Machine-learning estimates, not calculations

We ran ML-estimated r²SCAN+rVV10 on the P2₁/m ZrS₃(001)/Pca2₁ HfO₂(110) interface and found that its work of separation is 0.7 J m⁻².

We ran ML-estimated r²SCAN+rVV10 on the Pm3̄n Nb₃Sn(110)/Pm3̄m TbHg(100) interface and found that its work of separation is 3.3 J m⁻².

When Pm-3m ThTe(111) on I-42d CuInSe2(101) is calculated with ML-estimated r²SCAN+rVV10 (remark: this method failed a lab check: work of separation), the work of separation is 2.4 J m⁻².

When the Cmcm YGe₃(010)/Im3̄m Ta(100) interface is calculated with ML-estimated r²SCAN+rVV10, the work of separation is 4.4 J m⁻².

When Fm-3m NaF(100) on Imma Ca3GeO(121) is calculated with ML-estimated r²SCAN+rVV10, the work of separation is 0.5 J m⁻².

When the Pm3̄m TiRe(111)/R3̄m NaTmS₂(0001) interface is calculated with ML-estimated r²SCAN+rVV10 (remark: this method failed a lab check: work of separation), the work of separation is 1.6 J m⁻².

We ran ML-estimated r²SCAN+rVV10 on the Fm3̄m Ag(100)/P3̄m1 Sc₂C(011̄1) interface and found that its work of separation is 1.9 J m⁻².

We ran ML-estimated r²SCAN+rVV10 on the I4̄2d CuInTe₂(001)/I4/mmm Sr₂ZnN₂(001) interface and found that its work of separation is 0.6 J m⁻².